{"compound": "GaGeAs2", "space_group": "Cm", "method": "ML-DFT (r2SCAN)", "formation energy per atom [eV per atom]": -0.2}
{"compound": "Fm-3m Yb(110) on I4/mmm Sr2TiO4(001)", "method": "ML-r²SCAN+rVV10", "remark": "this method failed a lab check", "work of separation per unit area [J/m²]": 1.6}
{"compound": "cubic Mo (110)/cubic BAs (110)", "method": "ML-r²SCAN+rVV10", "remark": "this method failed a lab check", "work of separation per unit area [J/m²]": 3.3}
{"compound": "P6/mmm SrPd5(10-10) on P21/m Nb2Se3(10-1)", "method": "ML-r²SCAN+rVV10", "remark": "this method failed a lab check", "work of separation per unit area [J/m²]": 1.6}
{"compound": "ScIn3N4 (0 1 0) surface", "space_group": "Cm", "method": "an ML model of the study of adsorption in HSE06+D4 (starting from r²SCAN's structures)", "E_ads of H2O (HSE06+D4) [eV]": -1.3}
{"compound": "Ca5Ge2N6", "space_group": "C2/c", "system": "boron at the germanium position (B_Ge)", "method": "an ML model of the study of a defect (r²SCAN, against HSE06's band edges)", "remark": "further charges may be stable", "E_f(defect) at EF = (EV + EC)/2 for the most favorable chemical potentials [eV]": 1.2}
{"compound": "BeCa17Mg9O27 (10-14) surface", "space_group": "R3m", "method": "ML-DFT (r2SCAN)", "γ_surf [J/m²]": 1.0}
{"compound": "melt-quenched amorphous 79SiO2-16MgO-5SrO (mol%)", "method": "ML-DFT (r2SCAN)", "remark": "a learned potential made the glass", "formation energy E_f [eV per atom]": -2.9}
{"compound": "Zn6CuSi8Ir3", "space_group": "Cmcm", "method": "ML-DFT (r2SCAN)", "αV/3 at 300 K [ppm/K]": 11}
{"compound": "amorphous Ti46Si36Zr18 oxide", "method": "ML-DFT (r2SCAN)", "remark": "a learned potential made the glass", "DC dielectric constant": 14}
{"compound": "Pt", "space_group": "Fm-3m", "system": "dilute Sr solute", "method": "ML-DFT (r2SCAN)", "solution enthalpy referenced to the pure solute element [eV]": -0.4}
{"compound": "In0.3125Al0.25Ga0.4375As/GaP heterojunction on a (001) InP substrate", "method": "ML-HSE06 + spin-orbit coupling", "remark": "this method failed a lab check", "band offset CBM(GaP) − CBM(In0.3125Al0.25Ga0.4375As) [eV]": 0.0}
{"compound": "hexagonal GaS (0001)/tetragonal TeO2 (100)", "method": "ML-r²SCAN+rVV10", "remark": "this method failed a lab check", "work of separation per unit area [J/m²]": 0.2}
{"compound": "PaV2Si2RhO12", "space_group": "P-1", "method": "ML-r²SCANh", "ion-clamped dielectric constant": 5.1}
{"compound": "Pb2AsI (0001) surface", "space_group": "R-3m", "method": "ML-r²SCAN+rVV10", "γ_surf [J/m²]": 0.3}
{"compound": "film of rhombohedral NaN3 (11-20) on rhombohedral KNdTe2 (0001), lattice match 3", "method": "ML-r²SCAN+rVV10 with HSE06 band edges", "remark": "4f levels left out", "band offset VBM(NaN3) − VBM(KNdTe2) [eV]": -2.2}